Output of a DFT surrogate for real and hypothetical materials (not first-principles results).

ML-r2SCAN run on tetragonal PtAg2ZnAl [I-4m2, tetragonal] finished: highest plasma frequency = 7.9 eV
ML-r²SCAN and PBEsol+U run on orthorhombic Ga3FeAg5SnS10 [Pmn21, orthorhombic] finished: refractive index = 2.8
ML-r²SCAN+rVV10 run on La5ScSe6 [C2/m] finished: lowest plasmon = 13 eV
ML-r2SCAN run on monoclinic Y3Ni3In8 [C2/m, monoclinic] finished: reflectance (650 nm) = 56 %
ML-r²SCAN+U run on orthorhombic BaSmFeO4 [Pnma, orthorhombic] finished: distance to the next conduction band of its spin = 0.0 eV
ML-r²SCAN shifted to the HSE06 gap run on orthorhombic RbBaSbO4 [Pna21, orthorhombic] finished: refractive index at long wavelengths = 1.7
ML-r²SCAN+rVV10 run on RbGeH3 [Pmn21] finished: hole density of states mass = 1.1 m_e
ML-r2SCAN run on orthorhombic VCoB3 [Cmcm, orthorhombic] finished: reflectance (550 nm) = 55 %
ML-r2SCAN run on hexagonal LaY4Cu [P-62m, hexagonal] finished: reflectance (450 nm) = 56 %
ML-r²SCAN+rVV10 run on a-Zr21Ta7.5Al4.3O67.2 (remark: a learned potential made the glass) finished: mean coordination of the cations = 6.2
ML-r2SCAN run on Y21Mg10ZnIn21Pt7Rh7 [Immm] finished: mean sound speed = 2.6 km/s
ML-r²SCAN+U run on monoclinic Sr2MnZr2O8 [C2/m, monoclinic] finished: estimated least direct gap slope with log volume = -3.8 eV